* amorphous Bi/W/Al-doped Ta2O5 (15 cation % Bi, 4 cation % W and 3 cation % Al): ML-r2SCAN+rVV10 (remark: a learned potential made the glass) density ρ 7.6 g/cc